Values estimated by a neural network (not calculations):

We ran ML-r2SCAN on RbK2YV2O8 (space group P-3m1) and found that its G is 28.8 GPa.
When tetragonal SrB2C2 (space group I4/mcm, #140) is calculated with ML-r2SCAN, the G is 93 GPa.